Estimated by a model fitted to DFT

| Formula | System | Functional | Result |
|---|---|---|---|
| hafnon, HfSiO4 | nearest-neighbor pair of Se replacing an O atom and La on the Hf site | surrogate HSE06 | association energy for La_Hf(+1) + Se_O(+4) → La_Hf–Se_O(+5) 1.33 eV |
| wurtzite BeO | Ca substituting for Be paired with substitutional Li on the Be sublattice | estimated HSE06 | stabilization energy of the pair in Ca_Be(0) + Li_Be(0) → Ca_Be–Li_Be(0) 0.62 eV |